Approximate values from a learned model

Compound	Symmetry	System	Method	Remark	Result
AgTa0.75Nb0.25O3/SrSn0.5Ti0.5O3 heterojunction (substrate: Ba0.5Pb0.5TiO3(001))	-	-	an ML model of a dielectric-dependent hybrid+SOC	this method failed a lab check	electron barrier from the first layer into the second 1.36 eV
RhPt2CoBe2CsS7	P1	-	ML-r²SCAN	-	mean electron effective mass 2.36 electron masses
BiTi8O7 (010)/KMgF3 (100), coincidence cell 3	-	-	ML-r2SCAN+rVV10	this method failed a lab check	work of separation 0.85 J/m²
InMn2F5	P21	-	ML-HSE	-	estimated band gap 3.77 eV
Ge7As16S7	Pm	-	ML-r2SCAN+rVV10	-	bulk modulus 27.7 GPa
amorphous Al0.8Zn0.2O1.4/GaN stack	-	-	ML-r2SCAN with hybrid band edges	a learned potential made the glass; this method failed a lab check	electron barrier 1.96 eV
CsCa2HV2O8	P-1	O_{i}	ML-HSE	further charges may be stable	transition level above valence band (+1/0) 1.34 eV
interface between AuPt and amorphous HfO2	-	-	ML-r²SCAN	a learned potential made the glass; this method failed a lab check	effective work function 5.06 eV
ScPt/InGaP2 (110) stack	-	-	ML-r²SCAN	-	interface energy 0.16 J/m²
Cr2Ac3Sb3SO18	P42nm	-	ML-r2SCAN+U and PBEsol+U	-	static dielectric constant 15.1
I4/mmm Ca4As2O(001) on F-43m GaAs(110)	-	-	ML-r2SCAN+rVV10	this method failed a lab check	work of separation 0.56 J/m²
Li3AlF6	Pna21	F vacancy	ML-DD-RSH-CAM	further charges may be stable	transition level above valence band (+1/0) 8.97 eV
CaB4	P4/mbm	-	ML-r²SCAN	-	bulk modulus 153 GPa
SnCu9In3Nd2P10	P-6	-	ML-r²SCAN	-	plasma frequency 1.72 eV
stack of two TaCl2 monolayers	-	-	ML-r2SCAN+rVV10	this method failed a lab check	work of separation 0.241 J/m²
a-Ge0.47Te0.21Se0.32	-	-	ML-r2SCAN+rVV10	a learned potential made the glass	formation energy -0.05 eV/atom